Compound, Symmetry, Functional, Remark, top zone-centre optical mode [cm⁻¹]
Ti5CrO13, P21/c, ML-hybrid DFT (HSE06), without LO-TO splitting, 929
Bi2CaTiO6, P1, ML-DFT (r2SCAN), without LO-TO splitting, 738
As2 Be2 Ca1, P-3m1, ML-HSEsol, without LO-TO splitting, 494
Rh2 Sb2 Sc1 Ta1, Pmn21, ML-r2SCAN+rVV10, without LO-TO splitting, 266
Ca1 Cr1 Mo1 O12 P3, R3c, ML-r2SCAN+U, without LO-TO splitting, 1229
Ga5 P1 Sb4, I-4, ML-r2SCAN+rVV10, without LO-TO splitting, 325
Cu1 Gd1 Ni1, P63/mmc, ML-DFT (r2SCAN), without LO-TO splitting, 218
Ba1 Fe2 La1 O6, P-4m2, ML-DFT (r2SCAN), without LO-TO splitting, 593
La4 N1 O16 P3, I41/acd, ML-DFT (r2SCAN), without LO-TO splitting, 1225
As1 F1 Mo1 O4, C2/c, ML-r2SCAN+U, without LO-TO splitting, 977
Cu3 P1, I-43d, ML-DFT (r2SCAN), without LO-TO splitting, 353
Ga1 Ir3, P4132, ML-DFT (r2SCAN), without LO-TO splitting, 239
Ag1 Bi2 K1 O4, C2/m, ML-r2SCAN+rVV10, without LO-TO splitting, 568
Na1 Rh1 S2, R-3m, ML-DFT (r2SCAN), without LO-TO splitting, 335
As4 Ca6 Mg1 O22 Sr2 U1, P2, ML-DFT (r2SCAN), without LO-TO splitting, 802
As1 Mg1 Na1, Pnma, ML-DFT (r2SCAN), without LO-TO splitting, 300
Br24 Mo1 Rb8 W3, Cmc21, ML-r2SCAN+U+rVV10, without LO-TO splitting, 261
As24 Se41 V2, P222, ML-DFT (r2SCAN), without LO-TO splitting, 299
Al2 P6 Sr5, Pbam, ML-r2SCAN+rVV10, without LO-TO splitting, 446
Ba1 Ca1 Ge2 Mg2, P-3m1, ML-DFT (r2SCAN), without LO-TO splitting, 283
Mg1 O6 Sn1 Te1, P42nm, ML-r2SCAN+U, without LO-TO splitting, 799
H14AuC10O, I41/amd, ML-r2SCAN+rVV10, without LO-TO splitting, 3406
N1 S3 Sm3, Pnma, ML-DFT (r2SCAN), without LO-TO splitting, 582
Ti6Mn2Si13Sn3, C2221, ML-DFT (r2SCAN), without LO-TO splitting, 432
O8 Rb1 Se2 Tl1, R-3, ML-DFT (r2SCAN), without LO-TO splitting, 934
Ba1 Co1 Cu1 F6, C2, ML-r2SCAN+U, without LO-TO splitting, 474
Hf6 Rb1 S32 Sc13, P-1, ML-r2SCAN+rVV10, without LO-TO splitting, 382
Mo1 W5, C2/m, ML-r2SCAN+rVV10, without LO-TO splitting, 253
Ga1 O4 V1, C2/c, ML-DFT (r2SCAN), without LO-TO splitting, 984
As2 Ga1 In1 S8, I-4, ML-hybrid DFT (HSE06), without LO-TO splitting, 434
Ca1 O6 Ta2, P-31m, ML-DFT (r2SCAN), without LO-TO splitting, 759
Al1 In1 Li2 Se4, I41/amd, ML-r2SCAN+rVV10, without LO-TO splitting, 409